# Values estimated by a neural network for known or invented materials

tetragonal Zr$_{5}$Mn$_{4}$Hg in P4/mmm by ML-DFT (r2SCAN) → bulk modulus B 84 GPa
hexagonal RbGaF$_{3}$ in P6$_{3}$/mmc by ML-r2SCAN+U → bulk modulus B 44.6 GPa
a-Se$_{55}$Ge$_{26}$P$_{13}$As$_{6}$ by ML-DFT (r2SCAN) (remark: a learned potential made the glass) → static dielectric constant ε$_{0}$ 11.1
Al(111) in contact with rhombohedral perovskite-structured LaAlO$_{3}$(11−20) by ML-r2SCAN+rVV10 with HSE06 band edges → n-type barrier height 1.04 eV
amorphous Te70Mo19Ti11 oxide by ML-DFT (r2SCAN) (remark: a learned potential made the glass) → static dielectric constant ε$_{0}$ 24.5
cubic Zr$_{3}$Ni$_{3}$Sb$_{4}$ in I-43d by ML-DFT (r2SCAN) → average electron effective mass 0.49 m_0
interface of β-Ga$_{1.25}$Al$_{0.75}$O$_{3}$ with β-AlGaO$_{3}$, pseudomorphic on β-Ga$_{2}$O$_{3}$(010) by an ML model of a dielectric-dependent hybrid + spin-orbit coupling (remark: this method failed a lab check) → CBM of β-AlGaO$_{3}$ relative to β-Al$_{0.75}$Ga$_{1.25}$O$_{3}$ 0.31 eV
Cu(111) on SrO(001) (rock salt structure) by ML-r2SCAN+rVV10 with HSE06 band edges → n-type barrier height 2.49 eV
SrZn$_{2}$As$_{2}$(10-11)/AgTaF$_{6}$(001) interface by ML-r2SCAN+rVV10 with HSE06 band edges → VBM of SrZn$_{2}$As$_{2}$ relative to AgTaF$_{6}$ 4.27 eV
Ca3Ti8Fe3As3P3N2 in P4/nmm by ML-DFT (r2SCAN) → bulk modulus B 109 GPa
a-ZrO$_{2}$-BaO-TiO$_{2}$ (molar ratio 64:25:11) by ML-r2SCAN+rVV10 (remark: a learned potential made the glass) → mass per unit volume 5.20 g/cc
tetragonal elemental tin in I4$_{1}$/amd, isolated Te impurity by ML-DFT (r2SCAN) → solution energy referenced to the solute's elemental chemical potential -0.13 eV
a-Y$_{2}$O$_{3}$-Al$_{2}$O$_{3}$-SiO$_{2}$-TiO$_{2}$ (molar ratio 26.9:22.4:31.3:19.4) by ML-r2SCAN+rVV10 (remark: a learned potential made the glass) → per-atom formation energy -3.43 eV atom⁻¹
W$_{69}$Zr$_{12}$Co$_{10}$Sc$_{9}$ amorphous alloy by ML-DFT (r2SCAN) (remark: a learned potential made the glass; the modulus is about 15% above a fully relaxed glass's) → modulus of elasticity 151 GPa
Ce5Mg8Ge8 in C2/m by ML-DFT (r2SCAN) → free-carrier plasma frequency 1.19 eV
LaCuSbS in P21/c, at 300 K by ML-DFT (r2SCAN) → lattice contribution to thermal conductivity in the isotopically pure limit 2.03 W/(m·K)